# Learned estimates of DFT results (not simulated directly)

We ran ML-r²SCAN on HfNiRhCu (Pmmm) and found that its plasma frequency is 2.83 eV.